Properties predicted by machine learning for real and hypothetical materials (not calculations).

Task: estimate the ML-r²SCAN result for rhombohedral Ba3Sc7Pt9 in No. 160.
Answer: B_0 78 GPa

Q: What does ML-r2SCAN+U give for orthorhombic Mg2ZnGe6Mo3O18 in No. 38?
A: The B_0 is 95 GPa.

Q: What does ML-r²SCAN give for monoclinic Cu2ScSe3 in No. 12?
A: The B_0 is 57 GPa.

Q: What does ML-r²SCAN give for rhombohedral Cu3TeSe in No. 155?
A: The B_0 is 68 GPa.